1. RuNb₂O₆(010) surface (P2₁2₁2₁, no. 19), from the bulk band edges: ML-HSE06 hybrid DFT ionization potential 6.43 eV
2. amorphous As30S65Se5: ML-r²SCAN+rVV10 (remark: a learned potential made the glass) density 2.94 g/cm³